# ML estimates

According to ML-r²SCAN, the Fe-Co-Rh compound Fe3CoRh4 (P4/mmm, No. 123) has a resistivity times mean free path along worst axis of 14.1 ×10⁻¹⁶ Ω m².
At the ML-r²SCAN level, Y3MgS8 (P3m1) shows a resistivity times mean free path along worst axis of 235 ×10⁻¹⁶ Ω m².
According to ML-r²SCAN, the Sr-Zn compound Sr3Zn2 (R-3m, No. 166) has a resistivity times mean free path along worst axis of 32.8 ×10⁻¹⁶ Ω m².
According to ML-r²SCAN, Ba2Au5Ga5 (Amm2) has a resistivity times mean free path along worst axis of 35.0 ×10⁻¹⁶ Ω m².
At the ML-r²SCAN level, the Y-Co compound YCo3 (P-1, No. 2) shows a resistivity times mean free path along worst axis of 26.9 ×10⁻¹⁶ Ω m².
According to ML-r²SCAN, the Zr-Rh-Ir compound Zr4RhIr3 (I4/mmm, No. 139) has a resistivity times mean free path along worst axis of 12.4 ×10⁻¹⁶ Ω m².
According to ML-r2SCAN+rVV10, Cd9Ga2La12Ni12Sb17 (P-4m2, No. 115) has a resistivity times mean free path along worst axis of 109 ×10⁻¹⁶ Ω m².
According to ML-r²SCAN, the Ca-Au-Sn-Ga compound CaAuSnGa (C2/m, No. 12) has a resistivity times mean free path along worst axis of 27.9 ×10⁻¹⁶ Ω m².
At the ML-r²SCAN level, the La-Ir-Ru compound La2IrRu2 (C2/c, No. 15) shows a resistivity times mean free path along worst axis of 38.2 ×10⁻¹⁶ Ω m².
At the ML-r²SCAN level, Cu3Mn5Pb3Pd9Pt36 (R3m, No. 160) shows a resistivity times mean free path along worst axis of 24.6 ×10⁻¹⁶ Ω m².
According to ML-r²SCAN, the Y-Rh-Pd-Ag compound Y3RhPd2Ag3 (P-62m, No. 189) has a resistivity times mean free path along worst axis of 21.1 ×10⁻¹⁶ Ω m².
At the ML-r²SCAN level, the La-Rh-Zn compound La3Rh2Zn7 (R-3m, No. 166) shows a resistivity times mean free path along worst axis of 19.4 ×10⁻¹⁶ Ω m².
According to ML-r²SCAN, Au8FeGaLa3Mn3 (P-1, No. 2) has a resistivity times mean free path along worst axis of 36.6 ×10⁻¹⁶ Ω m².
At the ML-r²SCAN level, YZrPTe (R3m) shows a resistivity times mean free path along worst axis of 154 ×10⁻¹⁶ Ω m².
According to ML-r²SCAN, Al12Ca4Ni2Pd14ThY7 (R3m, No. 160) has a resistivity times mean free path along worst axis of 32.1 ×10⁻¹⁶ Ω m².
At the ML-r²SCAN level, the Bi-Ir-Au compound Bi6Ir2Au (P6_3/mmc, No. 194) shows a resistivity times mean free path along worst axis of 26.0 ×10⁻¹⁶ Ω m².
At the ML-r²SCAN level, the V-Mo-Pt compound VMoPt4 (Pmmm, No. 47) shows a resistivity times mean free path along worst axis of 26.5 ×10⁻¹⁶ Ω m².
At the ML-r²SCAN level, the Ti-Pd-Cu compound Ti2Pd3Cu (P4mm, No. 99) shows a resistivity times mean free path along worst axis of 30.8 ×10⁻¹⁶ Ω m².
At the ML-r2SCAN+rVV10 level, the Ba-Pd-Ag compound Ba12Pd5Ag (C2/m, No. 12) shows a resistivity times mean free path along worst axis of 49.5 ×10⁻¹⁶ Ω m².
According to ML-r²SCAN, Ge9La4Li2Mg4Y2 (P4mm, No. 99) has a resistivity times mean free path along worst axis of 152 ×10⁻¹⁶ Ω m².
According to ML-r²SCAN, Al11Mg7Ni9Si10 (C2, No. 5) has a resistivity times mean free path along worst axis of 41.5 ×10⁻¹⁶ Ω m².
At the ML-r²SCAN level, the Ca-Pt-Zn compound Ca2Pt2Zn15 (R-3m, No. 166) shows a resistivity times mean free path along worst axis of 19.1 ×10⁻¹⁶ Ω m².
At the ML-r²SCAN level, Au4BaGe4LaMo6 (Immm, No. 71) shows a resistivity times mean free path along worst axis of 74 ×10⁻¹⁶ Ω m².
At the ML-r²SCAN level, the Ti-Li-Au compound Ti2Li4Au3 (C2/m, No. 12) shows a resistivity times mean free path along worst axis of 52 ×10⁻¹⁶ Ω m².